Surrogate-model predictions

With estimated r²SCAN+rVV10, we obtain for Fm-3m Co(100) on Fm-3m NbN(100) a work of interfacial separation of 2.62 J m⁻².
With estimated r²SCAN+rVV10, we obtain for tetragonal TlInTe2(211) on top of orthorhombic BaSiO3(001) a work of interfacial separation of 0.61 J m⁻².
With estimated r²SCAN+rVV10, we obtain for cubic ZrB12(111) on top of C15 YNi2(111) a work of interfacial separation of 5.24 J m⁻².
Calculations on a film of Pt(001) on MgO(001) (rock salt structure) with estimated r²SCAN+rVV10 (remark: this method failed a lab check: a work of adhesion's change between two substrates) yield a work of separation (WoS) of 1.12 J m⁻².
Calculations on rhombohedral TlErS2(0001) on top of rhombohedral KSmS2(0001) with estimated r²SCAN+rVV10 yield a work of interfacial separation of 0.71 J m⁻².
Calculations on bcc Na(100) on top of orthorhombic Sr2Nb2O7(010) with estimated r²SCAN+rVV10 (remark: this method failed a lab check: work of separation) yield a work of interfacial separation of 0.74 J m⁻².
Calculations on tetragonal PaAs2(001) on top of body-centered tetragonal In(001) with estimated r²SCAN+rVV10 yield a work of interfacial separation of 0.82 J m⁻².
Calculations on tetragonal Co2B(101) on top of tetragonal Ta3B2(110) with estimated r²SCAN+rVV10 yield a work of interfacial separation of 4.91 J m⁻².
With estimated r²SCAN+rVV10, we obtain for L10 MnPt(101) on top of hexagonal Mg(0001) a work of interfacial separation of 2.54 J m⁻².
With estimated r²SCAN+rVV10, we obtain for β-Mo2N(101) on top of cubic MgAu(110) a work of interfacial separation of 2.91 J m⁻².
Calculations on cubic ZnS(111)A on top of cubic C(111) with estimated r²SCAN+rVV10 yield a work of interfacial separation of 2 J m⁻².
Calculations on P212121 BaSiO3(001) on Pbcn AlTaO4(001) with estimated r²SCAN+rVV10 yield a work of interfacial separation of 1.3 J m⁻².
With estimated r²SCAN+rVV10, we obtain for orthorhombic CrSBr(001) on top of tetragonal Bi2O2Se(103) a work of interfacial separation of 0.24 J m⁻².
With estimated r²SCAN+rVV10, we obtain for RuAl(110) on Si-ended Ti3SiC2(0001) (312 MAX structure) (remark: this method has passed no lab check, and failed one on pairs that react) a work of separation (WoS) of 4.51 J m⁻².
Calculations on Pm-3m PdCu3(100) on Immm RbO(011) with estimated r²SCAN+rVV10 (remark: this method failed a lab check: work of separation) yield a work of interfacial separation of 0.57 J m⁻².
With estimated r²SCAN+rVV10, we obtain for cubic LaTe(100) on top of cubic K2Se(111) (remark: this method failed a lab check: work of separation) a work of interfacial separation of 0.33 J m⁻².
With estimated r²SCAN+rVV10, we obtain for tetragonal CuBSe2(101) on top of tetragonal CdAs2(100) a work of interfacial separation of 0.77 J m⁻².
With estimated r²SCAN+rVV10, we obtain for a film of Tl(0001) on Bi2O3(−101) (bismite structure) (remark: this method failed a lab check: a work of adhesion's change between two substrates) a work of separation (WoS) of 0.57 J m⁻².
With estimated r²SCAN+rVV10, we obtain for cubic BaNbO3(110) on top of rock-salt TbTe(100) a work of interfacial separation of 0.97 J m⁻².
With estimated r²SCAN+rVV10, we obtain for a film of Ce(001) on SnO2-terminated BaSnO3(001) (cubic perovskite structure) (remark: this method failed a lab check: a work of adhesion's change between two substrates) a work of separation (WoS) of 2.97 J m⁻².
With estimated r²SCAN+rVV10, we obtain for CaCu5-type ThIr5(0001) on top of orthorhombic AlGaN2(010) [wurtzite (10-10)] (remark: this method failed a lab check: work of separation) a work of interfacial separation of 3.19 J m⁻².
Calculations on CrB-type TaB(010) on top of TiSi2(021) [Cmcm] with estimated r²SCAN+rVV10 yield a work of interfacial separation of 4.38 J m⁻².
With estimated r²SCAN+rVV10, we obtain for monoclinic Ta6S(10-1) on top of CsCl-type TbZn(110) a work of interfacial separation of 2.96 J m⁻².
With estimated r²SCAN+rVV10, we obtain for P42/mnm CrO2(100) on F-43m GaN(110) (remark: this method failed a lab check: work of separation) a work of interfacial separation of 1.13 J m⁻².
Calculations on tetragonal Ta2B(101) on top of AlB2-type YSi2(10-10) with estimated r²SCAN+rVV10 yield a work of interfacial separation of 4.05 J m⁻².
With estimated r²SCAN+rVV10, we obtain for R-3m RbHoS2(10-14) on F-43m InSb(111)A a work of interfacial separation of 0.6 J m⁻².
With estimated r²SCAN+rVV10, we obtain for CsCl-type LiTl(100) on top of hexagonal Ti5Si3(10-10) a work of interfacial separation of 2.25 J m⁻².
Calculations on hexagonal YGa2(10-11) on top of monoclinic Nb6C5(110) with estimated r²SCAN+rVV10 yield a work of interfacial separation of 2.59 J m⁻².
With estimated r²SCAN+rVV10, we obtain for Fm-3m LaMg3(111) on P6/mmm TaB2(0001) a work of interfacial separation of 3.73 J m⁻².
Calculations on hexagonal MoN(11-20) on top of cubic LaB6(111) with estimated r²SCAN+rVV10 yield a work of interfacial separation of 2.74 J m⁻².
Calculations on tetragonal MoO2(100) on top of tetragonal Pd4S(100) with estimated r²SCAN+rVV10 yield a work of interfacial separation of 1.46 J m⁻².
With estimated r²SCAN+rVV10, we obtain for R-3m B(01-12) on P63/mmc BaNiO3(11-20) a work of interfacial separation of 2.79 J m⁻².